Estimates for ideal, clean interfaces

{"formula": "Pd(111)/O-ended PtCoO2(0001)", "xc": "surrogate r²SCAN+rVV10", "remark": "this method has passed no lab check, and failed one on pairs that react", "work of interfacial separation per unit area [J/m²]": 2.88}